Surrogate-model predictions

crystal  space group  system  theory  migration barrier [eV]
BAs  F-43m  vanadium migration by the interstitial mechanism, zinc-blende, charge 0  ML-DFT-HSE06  2.65
garnet Y3Al5O12  -  diffusion of interstitial vanadium, singly positive  estimated DFT-HSE06  0.99
C  Fd-3m  Lu migration by the vacancy mechanism, diamond-cubic, on C's site, paired with a vacancy of C, charge 0  ML-DFT-r2SCAN  9.76
bixbyite yttrium sesquioxide  -  vacancy-mediated sulfur diffusion on the oxygen sublattice, doubly positive  ML-predicted DFT-HSE06  1.59
diamond-cubic elemental silicon  -  diffusion of interstitial arsenic, triply positive  ML-DFT-r2SCAN  1.38
bixbyite diindium trioxide  -  diffusion of interstitial hydrogen, singly negative  estimated DFT-HSE06  1.44
rutile titanium(IV) oxide  -  diffusion of interstitial vanadium, triply positive  ML-estimated DFT-HSE06  0.97
3C-carborundum  -  vacancy-mediated calcium diffusion on the silicon sublattice, doubly positive  ML-DFT-HSE06  5.85
ordered zinc-blende In0.5Ga0.5As  -  diffusion of interstitial manganese, singly positive  ML-DFT-HSE06  0.46
rock-salt titanium(IV) carbide  -  vacancy-mediated tungsten diffusion on the titanium sublattice  estimated DFT-r2SCAN  5.5
tetragonal strontium titanium trioxide  -  diffusion of interstitial aluminum, triply positive  ML-predicted DFT-r2SCAN  0.84
HfSiO4  I41/amd  vanadium migration by the interstitial mechanism, zircon-type, charge +5  ML-estimated DFT-r2SCAN  1.09
rock-salt magnesium monoxide  -  diffusion of interstitial sulfur, doubly negative  ML-predicted DFT-r2SCAN  1.6
zinc-blende gallium monophosphide  -  vacancy-mediated tantalum diffusion on the gallium sublattice, doubly negative  ML-DFT-r2SCAN  2.16
GeO2  P42/mnm  La migration by the interstitial mechanism, rutile, charge +3  ML-estimated DFT-HSE06  1.51
zinc-blende ZnTe  -  diffusion of interstitial ruthenium, singly positive  estimated DFT-r2SCAN  0.5
fcc nickel  -  vacancy-mediated iron diffusion on the nickel sublattice  estimated DFT-r2SCAN  1.2
tetragonal zirconium(IV) oxide  -  vacancy-mediated gallium diffusion on the zirconium sublattice, net charge -5  surrogate DFT-r2SCAN  2.76
zinc-blende aluminium arsenide  -  vacancy-mediated bromine diffusion on the arsenic sublattice, singly negative  estimated DFT-r2SCAN  2.82
ZnS  F-43m  W migration by the interstitial mechanism, zinc-blende, charge +2  estimated DFT-HSE06  1.22
zinc-blende gallium(III) antimonide  -  diffusion of interstitial molybdenum, doubly positive  ML-DFT-r2SCAN  0.96
rhombohedral lanthanum aluminium oxide  -  diffusion of interstitial chromium, net charge 0  ML-estimated DFT-r2SCAN  1.39
α-quartz silicon(IV) oxide  -  diffusion of interstitial hafnium, net charge 0  estimated DFT-HSE06  1.02
WSe2  P63/mmc  vanadium migration by the interstitial mechanism, bulk 2H, charge 0  ML-estimated DFT-r2SCAN  1.44